Predictions of a model fitted to DFT for materials that may not exist:

ML-r2SCAN+U predicts that rhombohedral Al4Sr2Ra2O11 (R3m, #160) (at 300 K) has a median MFP of heat-carrying phonons of 13.9 nm.
ML-DFT (r2SCAN) predicts that monoclinic UBeCa2O6 (P2_1/c, #14) (at 300 K) has a median MFP of heat-carrying phonons of 27.4 nm.
ML-DFT (r2SCAN) predicts that SrAl4Se7 (Pmn21) (at 300 K) has a median MFP of heat-carrying phonons of 2.20 nm.
ML-DFT (r2SCAN) gives tetragonal Na2LiBN2 (I4/mmm, #139) (at 300 K) a median MFP of heat-carrying phonons of 6.8 nm.
ML-DFT (r2SCAN) predicts that CaGe2O5 (P-1) (at 300 K) has a median MFP of heat-carrying phonons of 31.7 nm.
ML-r2SCAN+rVV10 gives hexagonal ZrAgSc3Se7 (P6_3, #173) (at 300 K) a median MFP of heat-carrying phonons of 11.1 nm.
ML-r2SCAN+U predicts that rhombohedral ZrGeO3 (R-3, #148) (at 300 K) has a median MFP of heat-carrying phonons of 58 nm.
ML-DFT (r2SCAN) predicts that hexagonal ThAg2F6 (P-62m, #189) (at 300 K) has a median MFP of heat-carrying phonons of 4.5 nm.
ML-DFT (r2SCAN) gives cubic RhPSe (P2_13, #198) (at 300 K) a median MFP of heat-carrying phonons of 125 nm.
ML-DFT (r2SCAN) gives orthorhombic La4Ca3O9 (I222, #23) (at 300 K) a median MFP of heat-carrying phonons of 21.5 nm.
ML-r2SCAN+rVV10 gives Sr3GaP3 (Cmce) (at 300 K) a median MFP of heat-carrying phonons of 55 nm.
ML-r2SCAN+U predicts that tetragonal Ni2Gd6SrO12 (P4_2/ncm, #138) (at 300 K) has a median MFP of heat-carrying phonons of 6.9 nm.
ML-r2SCAN+U predicts that RbFe3(SO4)2(OH)6 (R-3m) (at 300 K) has a median MFP of heat-carrying phonons of 16.6 nm.
ML-DFT (r2SCAN) gives monoclinic Y2TbP4H3O13 (P2/c, #13) (at 300 K) a median MFP of heat-carrying phonons of 31.1 nm.
ML-DFT (r2SCAN) gives hexagonal NbLiS2 (P6_3/mmc, #194) (at 300 K) a median MFP of heat-carrying phonons of 27.6 nm.
ML-DFT (r2SCAN) predicts that tetragonal ordered Ba0.5Ca0.5F2 (I4_1/amd, #141) (at 300 K) has a median MFP of heat-carrying phonons of 14.8 nm.